README: all listed values are machine-learned estimates of what the stated method would give and should not be cited as calculations or measurements. Some random noise has been added.

This section concerns one cobalt atom in an interstitial position at the junction of HfOs and Si(110) (remark: an idealized interface), whose segregation energy in surrogate DFT-r2SCAN is -3.0 eV.
Note on a complex of one vacancy and two N and one Sb on adjoining lattice sites in diamond-cubic germanium: total binding energy (energy released on assembling the neutral cluster from isolated neutral defects) with surrogate DFT-HSE06 is 4.9 eV.
Density functional theory with surrogate DFT-r2SCAN puts the segregation energy for Rh₂Sb on Si(001) with one hafnium atom in an interstitial position at the interface (remark: an idealized interface) at -2.7 eV.
The surrogate DFT-HSE06 result for the binding energy (positive if they attract) (between neutral defects) of the Au_Zr–Au_i pair in monoclinic zirconium dioxide (P21/c) is 1.6 eV.
With surrogate DFT-HSE06, the complex binding energy (neutral pair from neutral constituents, isolated defects minus complex) for a silver atom occupying a germanium lattice site adjacent to sodium at an interstitial site in zincblende SiGe (ordered alloy) is 1.2 eV.
The surrogate DFT-r2SCAN separation energy per unit area (after relaxation, impurity kept on the side that minimizes the energy) for an interface holding chlorine at 0.75 monolayer coverage between Sn(100) and LiTaO₃(112̄0) (lithium niobate structure) (remark: not checked against measurements) is about 0.6 J/m2.
The E<sub>bind</sub> for neutral defects (energy released on pairing) obtained with surrogate DFT-HSE06 for the Nb<sub>Si</sub>–H<sub>C</sub> pair in 4H-SiC is 3.6 eV.
Property: binding energy (positive if they attract) (between neutral defects); system: a nearest-neighbor Al_Ge–Na_Ge pair in diamond-cubic Ge; surrogate DFT-HSE06 value: 1.2 eV.
The surrogate DFT-HSE06 number for the pairing energy (neutral defects, positive means attraction) of a defect pair of substitutional Zr and an interstitial Ag atom (Zr(Si)–Ag(i)) in Si is 2.1 eV.
With exchange and correlation described by surrogate DFT-r2SCAN, the interfacial dopant segregation energy for beryllium substituting for Si at the Si(001) face beneath a layer of Au₂Ga (relaxed from COD 1510410) (remark: an idealized interface) is -0.9 eV.
Checked the surrogate DFT-HSE06 Eb (neutral pair from neutral constituents, isolated defects minus complex) for a substitutional palladium impurity at the titanium site complexed with a substitutional nickel impurity at the titanium site in anatase TiO2 (No. 141) and got 0.9 eV.
The value we adopt for the surrogate DFT-HSE06 binding energy (positive if they attract) (between neutral defects) of the Mn-N pair (Mn_Sr–Nᵢ) in antiferrodistortive TiSrO₃ is 4.9 eV.
Surrogate DFT-r2SCAN | the carbon interstitial at the interface between La₂Ni₃ and Si(001) (remark: an idealized interface) | interfacial dopant segregation energy | -3.2 eV
According to surrogate DFT-r2SCAN, the interface segregation energy (lowest-energy interface site minus semiconductor bulk site) for a single aluminum atom replacing Si at the Nb₃Rh/SiGe(110) interface (remark: an idealized interface) equals -1.2 eV.
At the surrogate DFT-r2SCAN level, the segregation energy per dopant atom for the oxygen interstitial at an interface site in the ZrSi (FeB type)/Ge(001) stack (remark: an idealized interface) is -2.1 eV.
Entry for Pt(111) on MgO(110) (rock salt structure) with an amount of boron equivalent to 0.85 ML between them (remark: not checked against measurements): surrogate DFT-r2SCAN relaxed separation work = about 3.0 J/m2.
Modelling the Ta(110)/Al₂O₃(100) (β-gallia structure) interface with 1.4e15 chlorine atoms per square centimetre (remark: not checked against measurements) with surrogate DFT-r2SCAN, one finds that the relaxed interfacial work of separation is about 0.16 J/m2.
Surrogate DFT-r2SCAN relaxed adhesion energy (work per area to split the interface, minimized over which surface keeps the impurity) for an overlayer of Ir(001) on IrO₂(110) (rutile structure) with sulfur at 1/3 monolayer coverage at the buried interface (remark: not checked against measurements): 0.46 J/m2.
